At the ML-DD-RSH-CAM level, the point defect V_Mg in tetragonal MgGa2SiN4 in No. 121 (remark: further charges may be stable) shows a (0/-) CTL above the VBM of 1.93 eV.

At the ML-r2SCAN with HSE06 band edges level, interstitial Ag in YAgS2 in Pnma (remark: further charges may be stable) shows a (0/-) CTL above the VBM of 2.59 eV.

At the ML-r2SCAN with HSE06 band edges level, the point defect V_S in monoclinic LiBaB3S6 in No. 9 (remark: further charges may be stable) shows a (0/-) CTL above the VBM of 3.45 eV.

According to ML-HSE, C on O's site in SnNb2O6 in C2/c (remark: further charges may be stable) has a (0/-) CTL above the VBM of 0.93 eV.